According to ML-r²SCAN+rVV10 with HSE06 band edges, F-43m ZnSe(100) on Cmc21 Ca3Ti2O7(100) has a valence band offset (film relative to the substrate) of 1.9 eV.
At the ML-HSE06 level, the (10-14) facet of rhombohedral Rb2La2IrO7 (rubidium lanthanum iridium oxide) (space group R-3c) (from the bulk band edges) shows an ionisation energy of 5.2 eV.
According to ML-r²SCAN+rVV10, the antimony(0001)/cubic perovskite-type potassium magnesium fluoride (110) interface (remark: this method failed a lab check) has a work of separation of 0.2 J/m2.
According to ML-r²SCAN+rVV10 with HSE06 band edges, the molybdenum(110)/fluorite-type ceria(111) interface has a barrier height ΦBn of 0.7 eV.
According to an ML model of a learned potential, amorphous Mg53Si47 oxynitride with 34% N has a specific mass of 2.8 g cm⁻³.
According to ML-r²SCAN+rVV10, melt-quenched amorphous Si0.66La0.19Al0.15O0.732N0.732 (remark: a learned potential made the glass) has a formation energy per atom of -2.2 eV per atom.
According to ML-HSE06, Mg10Ti5In15Se16S24 (space group Pm) has a predicted energy gap of 1.5 eV.
According to ML-r2SCAN, monoclinic Mg2CdO3 (magnesium cadmium oxide) (space group Cc) has a total (electronic + ionic) dielectric constant of 7.